Estimated by a model fitted to DFT

Within estimated r2SCAN+rVV10, P63/mmc Dy(0001) on Pm-3m ScPt(110) is found to have a work per unit area to separate the interface into two free surfaces of 2.58 J/m².
Within estimated r2SCAN+rVV10, trigonal TiS2 (0001) with a rhombohedral CdCl2 (0001) overlayer is found to have a work per unit area to separate the interface into two free surfaces of 0.22 J/m².